Estimated by a model fitted to DFT

| Crystal | Symmetry | Case | Functional | Remark | Result |
|---|---|---|---|---|---|
| orthorhombic HfO₂ | Pca2₁, no. 29 | B–Sr defect pair (B_{Hf}–Sr_{Hf}) | surrogate DFT-HSE06 | shallow levels aren't counted | transition level above valence band (-3/-5) 5.88 eV |
| 4H-SiC | P63mc | As on Si's site next to Zr on Si's site | estimated DFT-HSE06 | shallow levels aren't counted | transition level above valence band (+1/0) 2.53 eV |